1. CaY5Al3 intermetallic (P6_3/mcm, hexagonal): ML-r²SCAN sunlight absorbed by an opaque piece 45.6 %
2. Ca9Ge15Rh4Sn17 (Cm, monoclinic): ML-r²SCAN sunlight absorbed by an opaque piece 42.4 %
3. La2MnGa9Ag2 (C2/m): ML-r²SCAN sunlight absorbed by an opaque piece 34.7 %
4. YOsAl2 (Cmcm): ML-r²SCAN sunlight absorbed by an opaque piece 42.3 %
5. lithium nickel copper germanide LiNiCuGe (R3m, rhombohedral): ML-r²SCAN sunlight absorbed by an opaque piece 35.6 %
6. La5Cu2Ge3Pt4Rh (P42/mnm): ML-r²SCAN sunlight absorbed by an opaque piece 47.9 %
7. NbCoAu intermetallic (Cmcm, orthorhombic): ML-r²SCAN sunlight absorbed by an opaque piece 42.1 %
8. LaBi2ScS4 (P2/m): ML-r²SCAN sunlight absorbed by an opaque piece 56.6 %
9. Al4GeAu (C2/c): ML-r²SCAN sunlight absorbed by an opaque piece 34.1 %
10. BBi2Rb8 (C2/m, monoclinic): ML-r²SCAN sunlight absorbed by an opaque piece 69.9 %
11. La2CuAs3 (P-4m2): ML-r²SCAN sunlight absorbed by an opaque piece 52.2 %
12. Sc2SnS (R-3m): ML-r²SCAN sunlight absorbed by an opaque piece 45.2 %
13. HfZrNiPt intermetallic (Cmc2_1, orthorhombic): ML-r2SCAN+rVV10 sunlight absorbed by an opaque piece 42.5 %
14. Zr3Al5ZnSn8 intermetallic (P3, trigonal): ML-r²SCAN sunlight absorbed by an opaque piece 34.8 %
15. Ti3RhPt2 intermetallic (Cmmm, orthorhombic): ML-r²SCAN sunlight absorbed by an opaque piece 40.1 %
16. magnesium iridium selenide MgIrSe3 (Cmcm, orthorhombic): ML-r²SCAN sunlight absorbed by an opaque piece 63.7 %
17. Sc6Pt5Zn (P2/m): ML-r²SCAN sunlight absorbed by an opaque piece 37.5 %
18. yttrium aluminum gallium antimonide Y24AlGaSb6 (Pmm2, orthorhombic): ML-r²SCAN sunlight absorbed by an opaque piece 48.5 %
19. uranium nickel molybdenum phosphide UNi10Mo2P5 (Pmmn, orthorhombic): ML-r²SCAN sunlight absorbed by an opaque piece 43.4 %
20. Zr4Nb5Al9Zn5 intermetallic (Cc, monoclinic): ML-r²SCAN sunlight absorbed by an opaque piece 44.0 %
21. gold platinum copper antimonide AuPtCuSb (F-43m, cubic): ML-r²SCAN sunlight absorbed by an opaque piece 38.4 %
22. Y2Mg4Si12Ir5Pd10 (Fmmm): ML-r²SCAN sunlight absorbed by an opaque piece 45.6 %
23. IrPd7Pt4 (P-3m1): ML-r²SCAN sunlight absorbed by an opaque piece 19.9 %
24. Pd3VTe4 (C2/m): ML-r²SCAN sunlight absorbed by an opaque piece 44.4 %